Estimates for ideal, clean interfaces

| Formula | Functional | Remark | Work of separation [J/m^2] |
|---|---|---|---|
| NiB (010) (Cmcm) deposited on W2B (101) (I4/mcm) | ML-predicted r2SCAN+rVV10 | - | 4.3 |
| P4/mcc NbTe4(100) on R-3m MgCN2(01-12) | ML-predicted r2SCAN+rVV10 | this method failed a lab check: work of separation | 0.3 |